Task: estimate the ML-RPBE result for Sc13Ni3Pt2S5 (20-25) (R-3m).
Answer: adsorption energy of H by RPBE -0.87 eV

Q: What does an ML model of the study of adsorption in HSE06+D4 (starting from r²SCAN's structures) give for the (11-20) surface of P4Pt4Se3S (R3m)?
A: The adsorption energy of OH by HSE06+D4 is -0.58 eV.

Q: What does an ML model of the study of adsorption in HSE06 (starting from r²SCAN's structures) give for Mn2Co3Ge (10-12) (P-3m1)?
A: The adsorption energy of O by HSE06 is -0.89 eV.

Q: What does an ML model of the study of adsorption in HSE06+D4 (starting from r²SCAN+rVV10's structures) give for the (01-1) surface of Ni3Cu2 (P-1)?
A: The adsorption energy of S by HSE06+D4 is -2.13 eV.

Task: estimate the ML model of the study of adsorption in HSE06+D4 (starting from r²SCAN's structures) result for TiCoGa2 (100) (Cmcm).
Answer: adsorption energy of N by HSE06+D4 -1.91 eV

Task: estimate the ML model of the study of adsorption in HSE06+D4 (starting from r²SCAN's structures) result for CsPtAs (0001) (P63/mmc).
Answer: adsorption energy of OH by HSE06+D4 -0.52 eV

Q: What does an ML model of the study of adsorption in HSE06 (starting from r²SCAN's structures) give for a (10-2) slab of dicalcium hexaborate (Ca2B6O11) (P21/c)?
A: The adsorption energy of H by HSE06 is 1.57 eV.

Q: What does ML-RPBE give for Mo3Ni (100) (Pm-3n)?
A: The adsorption energy of O by RPBE is -1.54 eV.

Q: What does ML-RPBE give for TmRe2As3Pd (11-2) (C2)?
A: The adsorption energy of O by RPBE is -0.55 eV.

Task: estimate the ML model of the study of adsorption in HSE06+D4 (starting from r²SCAN's structures) result for Sb8O9N7 (150) (Cmc21).
Answer: adsorption energy of O by HSE06+D4 2.01 eV

Task: estimate the ML-RPBE result for Pt5PbSi (103) (P4/mmm).
Answer: adsorption energy of N by RPBE 0.25 eV

Task: estimate the ML-RPBE result for YZn2Al2 (112) (I4/mmm).
Answer: adsorption energy of OH by RPBE -1.15 eV

Q: What does ML-RPBE give for CaNb3N4 (0001) (P-3m1)?
A: The adsorption energy of H by RPBE is -0.68 eV.

Task: estimate the ML model of the study of adsorption in HSE06+D4 (starting from r²SCAN+rVV10's structures) result for Sc2MgPd3 (102) (P4/mmm).
Answer: adsorption energy of H2O by HSE06+D4 -0.94 eV

Task: estimate the ML model of the study of adsorption in HSE06+D4 (starting from r²SCAN's structures) result for the (102) surface of LaPd4P3 (P4/mmm).
Answer: adsorption energy of H by HSE06+D4 -0.15 eV

Q: What does ML-RPBE give for CeTiSi3 (011) (Cmcm)?
A: The adsorption energy of C by RPBE is 2.07 eV.

Q: What does an ML model of the study of adsorption in HSE06 (starting from r²SCAN's structures) give for La3IrSn (101) (Pnma)?
A: The adsorption energy of H by HSE06 is -0.91 eV.

Q: What does ML-RPBE give for Ni3Ge (10-10) (P63/mmc)?
A: The adsorption energy of O by RPBE is 0.73 eV.

Q: What does an ML model of the study of adsorption in HSE06 (starting from r²SCAN's structures) give for Ba30Sr2Ga3Pd4Au6 (10-17) (R3m)?
A: The adsorption energy of CO by HSE06 is -1.19 eV.

Q: What does ML-RPBE give for the (10-10) surface of NdOPb (P-62m)?
A: The adsorption energy of CH3 by RPBE is 0.63 eV.

Task: estimate the ML-RPBE result for MnNi6Ga5 (131) (Cmmm).
Answer: adsorption energy of CO by RPBE -1.23 eV

Q: What does ML-r2SCAN give for Ru2Cu2Be (112) (I4/mmm)?
A: The adsorption energy of H2O by r2SCAN is -0.70 eV.

Task: estimate the ML-r2SCAN result for the (101) surface of HfTcSb (I4/mmm).
Answer: adsorption energy of S by r2SCAN -2.87 eV

Q: What does ML-RPBE give for InPt5Sb (001) (P4/mmm)?
A: The adsorption energy of OOH by RPBE is 3.90 eV.

Task: estimate the ML-RPBE result for Sn5Pb3Ge (10-10) (P63/mcm).
Answer: adsorption energy of Cl by RPBE -0.55 eV

Task: estimate the ML model of the study of adsorption in HSE06 (starting from r²SCAN's structures) result for ZnSn6Hg4Sb4P6 (112) (I4mm).
Answer: adsorption energy of CO by HSE06 -0.31 eV

Task: estimate the ML model of the study of adsorption in HSE06+D4 (starting from r²SCAN's structures) result for NiHfMo3O12 (100) (P213).
Answer: adsorption energy of OH by HSE06+D4 1.44 eV

Q: What does an ML model of the study of adsorption in HSE06+D4 (starting from r²SCAN's structures) give for the (10-11) surface of Ge2SnO6 (P-31m)?
A: The adsorption energy of CO by HSE06+D4 is -0.84 eV.

Q: What does ML-RPBE give for a (010) slab of zinc metavanadate (ZnV2O6) (C2/c)?
A: The adsorption energy of C by RPBE is 4.49 eV.

Q: What does ML-BEEF-vdW, on RPBE's structures give for BaPa2N4 (310) (Fd-3m)?
A: The adsorption energy of CO by BEEF-vdW is -1.25 eV.

Q: What does ML-RPBE give for the (101) surface of CaZn3Si (Imma)?
A: The adsorption energy of OOH by RPBE is 2.24 eV.

Q: What does ML-RPBE give for Ti3AgZn4 (121) (Pmmm)?
A: The adsorption energy of C by RPBE is 1.26 eV.